ML estimates

formula & space group & system & functional & remark & result \\
\hline
Au2SiTe3 & P-3m1 & (0001) surface & ML-r²SCAN & - & adsorption energy of H by r2SCAN 0.27 eV \\
V$_{3}$Nb$_{6}$O$_{11}$ & Cm & - & ML-HSE06 & without LO-TO splitting & highest zone-center phonon frequency 684 cm-1 \\
CaZn2(AsO4)2 & P-1 & - & ML-r²SCAN & - & mean electron effective mass 0.43 m_e \\
BeAu on InP(001) & - & - & ML-r²SCAN with HSE06 band edges & this method failed a lab check & electron barrier 0.42 eV \\
Zn4In5Co5Ni6Pd9 & Fm-3m & - & ML-r²SCAN & - & plasma frequency 3.92 eV \\
(11-20)-oriented Ta$_{4}$NC$_{3}$ surface & P6$_{3}$/mmc & - & ML-r²SCAN & - & surface energy 2.93 J/m2 \\
Ba$_{3}$SiO$_{5}$ & I4/mcm & migration of the barium vacancy, ion charge: 2, path: the easiest & ML-HSE06 on a learned potential's paths & - & migration barrier 1.21 eV \\
Sc$_{3}$Lu$_{2}$Cs$_{3}$I$_{18}$ & Pnma & - & ML-r²SCAN+rVV10 & - & formation energy -1.57 eV/atom \\